ZnCu4HgGe2S8 (space group I-42m), evaluated at temperature T = 300 K | ML-r2SCAN meta-GGA | κ_L (isotopically pure): 2.28 W/m·K
MgZn3Cd8O12 (space group Cmcm) | ML-r2SCAN meta-GGA | isotope-pure κ_ph at T = 300 K, averaged over directions (BTE, r2SCAN): 5.2 W/m·K